{"compound": "amorphous Si73Sc27 oxynitride with 6% N", "method": "ML-r2SCAN", "remark": "a learned potential made the glass", "formation energy [eV/atom]": -3.0}
{"compound": "non-crystalline As21Sb9Te23Se47 (at.%)", "method": "ML-r²SCAN+D3", "remark": "a learned potential made the glass", "formation energy [eV/atom]": 0.0}
{"compound": "non-crystalline (La2O3)0.266(SiO2)0.392(Al2O3)0.133(TiO2)0.21", "method": "ML-r2SCAN", "remark": "a learned potential made the glass", "formation energy [eV/atom]": -3.4}
{"compound": "amorphous Si74Sc20Ti6 oxynitride with 28% N", "method": "ML-r2SCAN", "remark": "a learned potential made the glass", "formation energy [eV/atom]": -2.5}
{"compound": "amorphous Si75Al20Ti5 oxynitride with 10% N", "method": "ML-r2SCAN", "remark": "a learned potential made the glass", "formation energy [eV/atom]": -2.7}
{"compound": "non-crystalline (SiO2)0.54(MgO)0.46", "method": "ML-r2SCAN", "remark": "a learned potential made the glass", "formation energy [eV/atom]": -2.9}
{"compound": "non-crystalline Si0.63Sc0.19Y0.18O1.105N0.473", "method": "ML-r2SCAN", "remark": "a learned potential made the glass", "formation energy [eV/atom]": -2.6}
{"compound": "non-crystalline (Y2O3)0.43(Al2O3)0.325(SiO2)0.246", "method": "ML-r2SCAN", "remark": "a learned potential made the glass", "formation energy [eV/atom]": -3.4}
{"compound": "non-crystalline Ga9Si24Sb6Se61 (at.%)", "method": "ML-r²SCAN+D3", "remark": "a learned potential made the glass", "formation energy [eV/atom]": -0.4}
{"compound": "non-crystalline (MgO)0.791(Ta2O5)0.087(Al2O3)0.076(SiO2)0.047", "method": "ML-r2SCAN", "remark": "a learned potential made the glass", "formation energy [eV/atom]": -2.9}
{"compound": "amorphous Si20Ga8Se72", "method": "ML-r²SCAN+D3", "remark": "a learned potential made the glass", "formation energy [eV/atom]": -0.3}
{"compound": "non-crystalline Ga6Ge33Te61 (at.%)", "method": "ML-r²SCAN+D3", "remark": "a learned potential made the glass", "formation energy [eV/atom]": 0.0}
{"compound": "a-Ga66Ge34 (at.%)", "method": "ML-r²SCAN+D3", "remark": "a learned potential made the glass", "formation energy [eV/atom]": -0.4}
{"compound": "amorphous As50Sc30La20 oxynitride with 19% N", "method": "ML-r2SCAN", "remark": "a learned potential made the glass", "formation energy [eV/atom]": -2.5}
{"compound": "non-crystalline Ge14Si15Sb10Te23Se38 (at.%)", "method": "ML-r²SCAN+D3", "remark": "a learned potential made the glass", "formation energy [eV/atom]": -0.2}
{"compound": "amorphous Ge16Si15Sb9Te60", "method": "ML-r²SCAN+D3", "remark": "a learned potential made the glass", "formation energy [eV/atom]": 0.0}